Surrogate-model predictions

[ML-r2SCAN+rVV10] V(110) in contact with NaTaO3(010) (remark: this method failed a lab check: a work of adhesion's change between two substrates): work of separation (WoS) = 1.23 J/m^2
[ML-r2SCAN+rVV10] V3Ge(110) [Pm-3n]/Nb3S4(10-10) [P63/m]: work of interfacial separation = 3.24 J/m^2
[ML-r2SCAN+rVV10] CuAl(001) [C2/m]/Ir2P(100) [Fm-3m]: work of interfacial separation = 5.85 J/m^2
[ML-r2SCAN+rVV10] B13C2(01-12) [R-3m]/Na(111) [Im-3m]: work of interfacial separation = 1.85 J/m^2
[ML-r2SCAN+rVV10] Pt(111) [Fm-3m]/CuAl(10-1) [C2/m]: work of interfacial separation = 4.38 J/m^2
[ML-r2SCAN+rVV10] Ti5Se4(100) [I4/m]/Nb3Al2C(110) [P4132]: work of interfacial separation = 1.68 J/m^2
[ML-r2SCAN+rVV10] Ru(10-10) [P63/mmc]/Mo(100) [Im-3m]: work of interfacial separation = 5.64 J/m^2
[ML-r2SCAN+rVV10] ZnGeP2(110) [I-42d]/AlNbO4(110) [C2/m]: work of interfacial separation = 0.69 J/m^2
[ML-r2SCAN+rVV10] LiPd(10-10) [P-6m2]/Ta2Si(101) [I4/mcm]: work of interfacial separation = 3.77 J/m^2
[ML-r2SCAN+rVV10] La(111) in contact with Ti-terminated Ti2AlN(0001) (remark: this method has passed no lab check, and failed one on pairs that react): work of separation (WoS) = 2.9 J/m^2
[ML-r2SCAN+rVV10] BaPd(010) [Cmcm]/RuAl(100) [Pm-3m]: work of interfacial separation = 2.23 J/m^2
[ML-r2SCAN+rVV10] TaN(10-10) [P-6m2]/Pt2Si(101) [I4/mmm]: work of interfacial separation = 1.48 J/m^2
[ML-r2SCAN+rVV10] LiTl(100) [Pm-3m]/NdTe(100) [Fm-3m]: work of interfacial separation = 0.89 J/m^2
[ML-r2SCAN+rVV10] BiNbO4(010) [Pnna]/CaF2(111) [Fm-3m]: work of interfacial separation = 0.2 J/m^2
[ML-r2SCAN+rVV10] I4/mcm Ta5Ge3(110) on R-3m NaInS2(10-14) (remark: this method failed a lab check: work of separation): work of interfacial separation = 2 J/m^2
[ML-r2SCAN+rVV10] Pa-3 PdSb2(100) on P4/mmm TiAl(001): work of interfacial separation = 3.09 J/m^2
[ML-r2SCAN+rVV10] NiAs(10-11) [P63/mmc]/Cr(100) [Im-3m]: work of interfacial separation = 3.46 J/m^2
[ML-r2SCAN+rVV10] NiO(100) [Fm-3m]/Pb2O3(10-1) [P21/c]: work of interfacial separation = 1.11 J/m^2
[ML-r2SCAN+rVV10] Na2Se(110) [Fm-3m]/AlF3(10-14) [R-3c]: work of interfacial separation = 0.97 J/m^2
[ML-r2SCAN+rVV10] Cr3C2(001) [Pnma]/Hf3Al3C5(0001) [P63/mmc]: work of interfacial separation = 3.46 J/m^2
[ML-r2SCAN+rVV10] I41md TaP(001) on P-3m1 SrMg2Bi2(10-11) (remark: this method failed a lab check: work of separation): work of interfacial separation = 1.98 J/m^2
[ML-r2SCAN+rVV10] InP(110) [F-43m]/BaSnF6(11-20) [R-3]: work of interfacial separation = 0.29 J/m^2
[ML-r2SCAN+rVV10] Au(100) [Fm-3m]/In(001) [I4/mmm]: work of interfacial separation = 2.12 J/m^2
[ML-r2SCAN+rVV10] Pt(111) [Fm-3m]/RbO(011) [Immm] (remark: this method failed a lab check: work of separation): work of interfacial separation = 0.76 J/m^2
[ML-r2SCAN+rVV10] Al(001) in contact with Ti-terminated Ti5Si3(0001) (remark: this method has passed no lab check, and failed one on pairs that react): work of separation (WoS) = 3.05 J/m^2
[ML-r2SCAN+rVV10] PrCd(100) [Pm-3m]/Mo3Si(110) [Pm-3n]: work of interfacial separation = 3.44 J/m^2
[ML-r2SCAN+rVV10] Pnma FeB(210) on Fm-3m MgS(100) (remark: this method failed a lab check: work of separation): work of interfacial separation = 0.66 J/m^2
[ML-r2SCAN+rVV10] Cmcm NiB(010) on Fm-3m Ag(111): work of interfacial separation = 2.25 J/m^2
[ML-r2SCAN+rVV10] NbC(100) [Fm-3m]/Ti3AlN(100) [Pm-3m]: work of interfacial separation = 2.78 J/m^2
[ML-r2SCAN+rVV10] Ce(111) in contact with B-terminated ScB2(0001) (remark: this method has passed no lab check, and failed one on pairs that react): work of separation (WoS) = 5.7 J/m^2
[ML-r2SCAN+rVV10] TiGe2(010) [Fddd]/InF3(11-20) [R-3c] (remark: this method failed a lab check: work of separation): work of interfacial separation = 1.32 J/m^2
[ML-r2SCAN+rVV10] BN(0001) [P63/mmc]/RbLuO2(0001) [R-3m]: work of interfacial separation = 0.24 J/m^2